Surrogate-model predictions

crystal, space group, system, functional, remark, result
β-Si3N4, -, defect pair of substitutional As on the Si site and substitutional Na on the Si site, estimated HSE06, shallow levels aren't counted, transition level (-2/-4) above E_v 4.98 eV
4H-SiC, -, defect pair of substitutional F on the Si site and substitutional N on the C site, surrogate HSE06, shallow levels aren't counted, donor level (+1/0) above E_v 1.43 eV
ferroelectric orthorhombic HfO2, -, defect pair of substitutional B on the Hf site and substitutional Mo on the Hf site, surrogate HSE06, shallow levels aren't counted, double donor level (+2/+1) above E_v 0.79 eV
c-BN, -, defect pair of substitutional Cl on the N site and substitutional Zn on the B site, estimated HSE06, shallow levels aren't counted, transition level (+1/-1) above E_v 5.53 eV
zinc-blende SiGe, -, "defect pair of substitutional Sb on the Ge site and a vanadium interstitial defect, an ordered alloy", surrogate HSE06, shallow levels aren't counted, double donor level (+2/+1) above E_v 0.56 eV
periclase (MgO), -, defect pair of substitutional As on the O site and substitutional In on the Mg site, surrogate HSE06, shallow levels aren't counted, transition level (+5/+4) above E_v 0.09 eV
wurtzite GaN, -, defect pair of a vacant N site and an O interstitial defect, estimated HSE06, shallow levels aren't counted, double donor level (+2/+1) above E_v 0.3 eV
cubic Y2O3, -, defect pair of substitutional C on the O site and substitutional F on the O site, estimated HSE06, shallow levels aren't counted, triple donor level (+3/+2) above E_v 2.66 eV
zinc-blende InP, "F-43m, No. 216", defect pair of substitutional Ga on the P site and substitutional Na on the In site, surrogate HSE06, shallow levels aren't counted, transition level (+2/0) above E_v 0.74 eV
alpha-quartz GeO2, "P3_121, No. 152", defect pair of substitutional Ti on the Ge site and substitutional Y on the Ge site, surrogate HSE06, shallow levels aren't counted, donor level (+1/0) above E_v 1.32 eV
alpha-quartz SiO2, "P3_221, No. 154", defect pair of substitutional B on the Si site and a vanadium interstitial defect, ML-HSE06, shallow levels aren't counted, donor level (+1/0) above E_v 4.78 eV
cubic BAs, "F-43m, No. 216", defect pair of substitutional Si on the As site and substitutional Ta on the B site, ML-predicted HSE06, shallow levels aren't counted, acceptor level (0/-1) above E_v 1.8 eV